These calculated values have been blurred a little, so none is exact.

Within the approximate r2SCAN approximation, the metastable acceptor ionization energy (0/-) for the F_O-Va_La complex in A-type lanthanum oxide (remark: the host may rearrange around F_O–v_La(0); F_O–v_La can rearrange into a lower defect) takes the value about 0.54 eV.
The entry for Ba on Hf's site next to Ba on Hf's site in monoclinic HfO2 (P21/c) records the approximate r2SCAN metastable acceptor ionization energy (0/-) as 1.7 eV.
For a system consisting of In on Ga's site next to interstitial Ga in beta-Ga2O3 (C2/m), the approximate HSE06 metastable (3+/2+) charge transition level above the VBM is 4.35 eV.
For the S_O-Si_Hf complex in m-hafnium oxide (remark: some electrons of S_O–Si_Hf(-2) may be the host's own; a level of S_O–Si_Hf may be missing), the metastable (-/2-) charge transition level above the VBM expected from approximate HSE06 is 5.25 eV.
Property: metastable acceptor ionization energy (0/-); system: the Zr_La-Oᵢ complex in hexagonal lanthanum oxide (P3̄m1); approximate r2SCAN value: about 0.82 eV.
Method: approximate PBE0; property: metastable (4+/3+) charge transition level above the VBM; structure: the C_O-Va_O complex in α-quartz silica (P3₂21) (remark: the host may rearrange around C_O–v_O(+4); C_O–v_O(+4) may not be converged); value: 0.99 eV.
For reference, the approximate HSE06 metastable (+/0) charge transition level above the VBM for the Al_Si-Va_O complex in disilicon dinitride oxide (Cmc2₁) is 1.80 eV.
The approximate PBE0 functional places the metastable acceptor ionization energy (0/-) for the Si_Zr-Ta_Zr complex in monoclinic zirconia (P2₁/c) at 4.7 eV.
For reference, the approximate r2SCAN metastable (-/2-) charge transition level above the VBM for the Mg_Ti-Sc_Ti complex in tetragonal strontium titanate (I4/mcm) (remark: sensitive to the host's soft mode; the perfect host can distort, which the reference lacks; Mg_Ti–Sc_Ti(-1) has rearranged away from the named sites; the host may rearrange around Mg_Ti–Sc_Ti(-1)) is about -0.32 eV.
The value we adopt for the approximate r2SCAN metastable (2+/+) charge transition level above the VBM of the O_C-O_C complex in 4H-silicon carbide (P6₃mc) is 2.29 eV.
Result for the Ca_Ga-N_O complex in monoclinic gallium oxide, approximate r2SCAN level, metastable acceptor ionization energy (0/-): 0.8 eV.
The entry for Mg on Ti's site next to Sc on Ti's site in tetragonal SrTiO3 (I4/mcm) (remark: sensitive to the host's soft mode; the perfect host can distort, which the reference lacks) records the approximate HSE06 metastable (2-/3-) charge transition level above the VBM as about 0.58 eV.
The approximate HSE06 value of the metastable acceptor ionization energy (0/-) for the Fᵢ-Fᵢ complex in 4H-silicon carbide (P6₃mc) is 1.70 eV.
